# Estimates from a network trained on simulations for known or invented materials

AlInZn2S5 (space group P3m1, trigonal) (at 300 K) was studied in ML-r2SCAN, where its isotopically pure lattice thermal conductivity equals 6.5 W/(m K).
Within ML-HSE06+D3, ordered Al0.25Ga0.75Sb (space group P-43m, cubic) is found to have a predicted band gap of 0.97 eV.
Zr4InBi3Sb4O24 (space group P63mc) was studied in ML-HSE06, where its electronic permittivity equals 4.40.
LuNb on amorphous Al2O3 with 2 O/nm² between them was studied in ML-r2SCAN (remark: a learned potential made the glass; this method failed a lab check), where its effective work function equals 3.38 eV.